ML estimates for known or invented materials (not first-principles results).

* AlInP2 (001) [P-4m2] [zincblende (100)]/MgAs4 (100) [P41212]: ML-r2SCAN+rVV10 with HSE06 band edges valence band offset ΔE_v (positive if lower in the substrate) -0.30 eV
* ZnSiO3 (110) [C2/c] on a TiO2 (101) [P42/mnm] substrate: ML-r2SCAN+rVV10 (remark: this method failed a lab check) work of separation per unit area 1.35 J/m2
* BaF2 (space group Pnma), (101) surface, from the bulk band edges: ML-hybrid DFT (HSE06) IP 8.97 eV
* amorphous Fe62Nb38 oxide: ML-DFT (r2SCAN) (remark: a learned potential made the glass) low-frequency dielectric constant 19.6